compound  symmetry  case  theory  remark  result
amorphous Nb75Si25 oxide  -  -  ML-r²SCAN+rVV10  a learned potential made the glass  energy of formation -2.86 eV per atom
melt-quenched amorphous Nb0.8Ge0.2O2.4  -  -  ML-r²SCAN with HSE06's shift  a learned potential made the glass; this method failed a lab check  estimated band gap energy by the Tauc method 4.27 eV
PrPdSi  P2_1/c  -  ML-r²SCAN  -  unscreened plasma frequency 2.03 eV
Co2RuZn3  P-3m1  -  ML-r²SCAN  -  compression modulus 162 GPa
BiSbTe3  R-3m  (0001) facet  ML-r²SCAN+D4  -  ionization energy 5.27 eV
Mn15O16  P4/mmm  (100) facet  ML-RPBE  -  RPBE ΔE_ads(*O) 0.69 eV
Sr5TiS2O13  R-3c  -  ML-r²SCAN+U+rVV10  -  compression modulus 101 GPa
SrMg2Hf2O7  I4/mmm  -  ML-r²SCAN  -  Tr(κL)/3 of the isotopically pure material at 300 K (BTE, r2SCAN functional) 3.19 W/(m K)